| Crystal | Symmetry | System | Theory | Remark | Result |
|---|---|---|---|---|---|
| Hg0.3125Mg0.6875S0.3125Se0.6875/In0.5Ga0.5As0.625Sb0.375 on InP(001) | - | - | ML-HSE06 with spin–orbit coupling | this method failed a lab check | hole barrier from the first layer into the second -1.64 eV |
| KFe(SeO3)2 | P-3m1 | - | ML-r²SCAN+U+rVV10 | - | shear modulus 23.0 GPa |
| tetragonal BaNb₄O₆(100)/tetragonal BaHfN₂(001) contact | - | - | ML-r²SCAN+rVV10 with HSE06 band edges | this method failed a lab check | electron barrier 0.14 eV |
| Cu₂CaTeO₆ | C2/m | (110) face | ML-r²SCAN | - | ionization energy 5.39 eV |
| Na₂Sc₃Pb₃O₆F₅ | P2₁ | - | ML-r²SCAN | - | bulk modulus 67 GPa |
| InAlAs₂(001)–CrB interface | - | - | ML-r²SCAN with HSE06 band edges | this method failed a lab check | electron barrier 0.56 eV |
| calcium gallium silver fluoride (Ca₄Ga₈Ag₅F₁₅) | Immm | - | ML-r²SCAN | - | formation energy -2.37 eV/atom |
| AlBi₃SeS₅ | P1 | - | ML-r²SCAN | - | mean electron effective mass 0.41 m_e |
| magnesium zinc tin antimonide (MgZn₂SnSb₄) | R3 | pair of Sn_Zn and Zn_Sn antisite defects, charge: 0 | ML-r²SCAN | - | energy to exchange two nearby atoms 0.32 eV |
| C2/c GdNbO4(010) on I-42m Cu2CdSnS4(103), fit 3 | - | - | ML-r²SCAN+rVV10 with HSE06 band edges | 4f levels left out | valence offset (film less substrate) -2.85 eV |
| Sb₃AsO₆ | Pmc2₁ | (010) face, from the bulk band edges | ML-r²SCAN+rVV10 | - | ionization energy 6.27 eV |
| PtSi₃ gate electrode on a-HfO₂, with 7 O/nm² at the interface | - | - | ML-r²SCAN | a learned potential made the glass | unrelaxed work of separation 3.10 J/m² |
| Ta₄BTe₅ | C2/m | - | ML-r²SCAN | without LO-TO splitting | highest zone-center phonon frequency 641 cm-1 |
| Fm-3m CaSe(100) on I4/mmm Ba2SnO4(001), fit 2 | - | - | ML-r²SCAN+rVV10 | this method failed a lab check | work of separation 0.56 J/m² |
| non-crystalline GeSbSe (atomic ratio Ge:Sb:Se = 24:30:46) | - | - | ML-r²SCAN+rVV10 | a learned potential made the glass | formation energy -0.09 eV/atom |
| C₁₃H₁₂O₂Se₂ | P2₁ | - | ML-r²SCAN+rVV10 | - | predicted band gap 2.66 eV |
| Ti2Be5Si3P5N15O5 | P1 | - | ML-HSE06 | - | electronic permittivity 4.30 |
| InP(100)–Nb₄N₅ interface | - | - | ML-r²SCAN | - | interface energy 1.48 J/m² |
| non-crystalline Ti–Al–P–Mg–O (20.2 at.% Ti, 7 at.% Al, 4.5 at.% P, 3.1 at.% Mg and 65.2 at.% O) | - | - | ML-r²SCAN+rVV10 | a learned potential made the glass | density 3.46 g/cm³ |
| lanthanum magnesium phosphide (LaMg₂P₂) | P-3m1 | - | ML-r²SCAN | - | plasma frequency 3.65 eV |
| indium protactinium oxide (InPaO₄) | C2/c | native protactinium interstitial | ML-r²SCAN with HSE06 band edges | further charges may be stable | transition level above valence band (+1/0) 3.81 eV |
| ZnTiO₃(10−14) with an Ag(001) overlayer | - | - | ML-r²SCAN+rVV10 with HSE06 band edges | - | electron barrier 1.17 eV |
| Ba0.5Sr0.5ZrO3/YInO3 on Ba0.5Pb0.5SnO3(001) | - | - | an ML model of a dielectric-dependent hybrid with spin–orbit coupling | this method failed a lab check | electron barrier from the first layer into the second -0.33 eV |
| face-centered cubic Pt(111)/orthorhombic InOF(100) interface | - | - | ML-r²SCAN+rVV10 | this method failed a lab check | work of separation 1.23 J/m² |
| In₀.₈₇₅Ga₀.₁₂₅As/In₀.₈₁₂₅Al₀.₁₈₇₅As₀.₈₁₂₅P₀.₁₈₇₅ interface on In₀.₃₅Ga₀.₆₅As(001) | - | - | ML-HSE06 with spin–orbit coupling | this method failed a lab check | electron barrier from the first layer into the second 0.34 eV |
| CsRbBaSr₂H₈ | P-4 | - | ML-r²SCAN | - | formation energy -0.47 eV/atom |
| 1T-PtTe₂(0001)/orthorhombic GdScO₃(001) contact, fit 2 | - | - | ML-r²SCAN+rVV10 with HSE06 band edges | this method failed a lab check; 4f levels left out | electron barrier 4.19 eV |
| C₁₉H₂₀O | Cmc2₁ | chlorine substitutional on oxygen | ML-r²SCAN+rVV10 with HSE06 band edges | further charges may be stable | transition level above valence band (+1/0) 0.88 eV |
| Ru(10-11)/single-layer α-In₂Se₃ (octahedral In down) contact | - | - | ML-r²SCAN+rVV10 | - | unrelaxed work of separation 3.69 J/m² |
| EuBeTe2 | F-43m | Be migration by the vacancy mechanism, path: the easiest | ML-r²SCAN+rVV10 on a learned potential's paths | - | migration barrier 1.13 eV |
| largely disordered AuLa gate electrode on a-Al₂O₃, with 7 O/nm² at the interface | - | - | ML-r²SCAN | a learned potential made the glass; this method failed a lab check | effective work function 3.58 eV |
| AcYLuIn7N10 | P1 | - | ML-HSE06 | - | electronic permittivity 6.60 |